README: all listed values are machine-learned estimates of what the stated method would give and should not be cited as calculations or measurements. Some random noise has been added.

Within the estimated r²SCAN+rVV10 approximation, the relaxed separation work for the tungsten(110)/Ta-terminated tantalum nitride (101̄2) (tungsten carbide structure) stack with a sheet density of 3.5e14 B atoms per cm² between the layers (remark: this method has passed no lab check, and failed one on pairs that react) takes the value 5.5 J/m².
The estimated r²SCAN+rVV10 data give the relaxed work of separation (cost per unit area of detaching the film, with the impurity on the more favourable face) for a film of tungsten(110) on lanthanum oxybromide (001) (matlockite type) with P at a dose of 1.0e15 cm^-2 at the interface (remark: this method failed a lab check: a work of adhesion's change between two substrates) as 0.3 J/m².
The table lists the estimated r2SCAN work of separation for aluminum(001) bonded to magnesium diboride (101̄1) (aluminium diboride type) with N at a dose of 5.9e14 cm^-2 in between (remark: not checked against measurements) as 2.3 J/m².
Checked the estimated r2SCAN relaxed interfacial work of separation for a film of titanium aluminide (101) on Al-terminated Ti₂AlN(0001) (211 MAX type) with Si at 6.5 atoms per nm² at the interface (remark: not checked against measurements) and got 1.9 J/m².
With the estimated r²SCAN+rVV10 functional, the work of separation (relaxed separated slabs minus the joined interface, per unit area, with the impurity on its preferred side) for calcium(001) deposited over C at an areal density of 3.4 nm^-2 on gallium oxide (100) (β-gallia structure) (remark: this method failed a lab check: a work of adhesion's change between two substrates) works out to 1.1 J/m².
If you need the relaxed interfacial work of separation for an interface holding a sheet density of 5.2e14 B atoms per cm² between rhodium(111) and PtCoO₂(112̄0) (delafossite type) (remark: this method has passed no lab check, and failed one on pairs that react), estimated r²SCAN+rVV10 gives 3.2 J/m².
Estimated r²SCAN+rVV10 puts the relaxed separation work (lower of the values for leaving the impurity on the film or on the substrate) for tin(100)/zirconia(001) (tetragonal zirconia structure) with H at 0.81 monolayer coverage between film and substrate (remark: this method failed a lab check: a work of adhesion's change between two substrates) at 0.3 J/m².
